{"formula": "Sc14Ti8Sn7Pb3O47", "sg": "C2/c", "xc": "ML-DFT-r2SCAN", "high-frequency relative permittivity": 5.23}
{"formula": "(La,Zr)Ox-inserted amorphous SiO2/HfO2 at a cation dose of 10.9×10¹⁴ cm⁻² (50% La, 50% Zr)", "xc": "ML-DFT-r2SCAN", "remark": "a learned potential made the glass; this method failed a lab check; the HfO2 is largely crystalline", "threshold voltage shift [V]": -0.400}
{"formula": "Rh(001) deposited on Ca-terminated CaTiO3(010) (orthorhombic perovskite structure)", "xc": "ML-r2SCAN+rVV10 with HSE06 band edges", "electron Schottky barrier [eV]": 1.25}
{"formula": "ordered Sc2Te0.5Se0.5", "sg": "P2_1/m", "case": "(Te_Se + Se_Te) defect complex, charge: 0", "xc": "ML-r2SCAN+rVV10", "formation energy of a close antisite pair [eV]": 0.29}
{"formula": "Sr4LaSbSe4", "sg": "I4/m", "case": "(001) slab", "xc": "ML-r2SCAN+rVV10", "VBM depth below vacuum [eV]": 3.75}
{"formula": "Sc8C3ONi3", "sg": "R-3m", "xc": "ML-DFT-r2SCAN", "bare plasma frequency ωpl [eV]": 2.23}
{"formula": "LiGdLu2O6", "sg": "P-1", "xc": "ML-DFT-r2SCAN", "E_form [eV per atom]": -3.18}
{"formula": "cubic Rb2S(111) deposited on cubic Si(111), fit 2", "xc": "ML-r2SCAN+rVV10 with HSE06 band edges", "valence band offset ΔEv (positive if lower in the substrate) [eV]": -0.44}